# Machine-learning estimates (not first-principles results)

ML-HSE06 hybrid DFT predicts that monoclinic AuCsF6K (space group Cm) has an estimated bandgap energy of 2.6 eV.
ML-HSE06 hybrid DFT gives Hf2Sn4Nb2O13 (space group P1) an estimated bandgap energy of 2.1 eV.
ML-HSE06 hybrid DFT gives orthorhombic Bi4Ru (space group Cmce) an estimated bandgap energy of 0.0 eV.
ML-HSE06 hybrid DFT gives monoclinic Mn2O5P (space group P21/c) an estimated bandgap energy of 2.1 eV.
ML-HSE06 hybrid DFT predicts that triclinic Br8H2NpRb (space group P-1) has an estimated bandgap energy of 2.0 eV.
ML-HSE06 hybrid DFT gives monoclinic Ba3CaO12Ti4 (space group Pc) an estimated bandgap energy of 3.6 eV.
ML-HSE06 hybrid DFT predicts that trigonal IrMnO6Zn (space group P-31c) has an estimated bandgap energy of 1.4 eV.
ML-G0W0 with spin-orbit coupling gives trigonal Bi2Gd4O9 (space group P-3m1) an estimated bandgap energy of 3.7 eV.
ML-HSE06 hybrid DFT gives tetragonal Ba4InNSe (space group I4mm) an estimated bandgap energy of 0.0 eV.
ML-HSE06 hybrid DFT gives monoclinic Ba4Bi2O21Rh2V5 (space group C2/m) an estimated bandgap energy of 1.4 eV.
ML-HSE06 hybrid DFT gives hexagonal CCo12Fe6Ge6Si2 (space group P6/m) an estimated bandgap energy of 0.0 eV.
ML-HSE06 hybrid DFT gives triclinic C8H6O4S2W (space group P-1) an estimated bandgap energy of 2.6 eV.
ML-HSE06 hybrid DFT predicts that cubic Cl6NpRb2 (space group Fm-3m) has an estimated bandgap energy of 3.6 eV.
ML-HSE06 hybrid DFT gives triclinic NiSiCl6·6H2O (space group P-1) an estimated bandgap energy of 5.1 eV.
ML-HSE06 hybrid DFT predicts that triclinic BaGa2O14P4 (space group P-1) has an estimated bandgap energy of 7.0 eV.
ML-HSE06 hybrid DFT gives monoclinic BClH2O2 (space group P21/m) an estimated bandgap energy of 7.4 eV.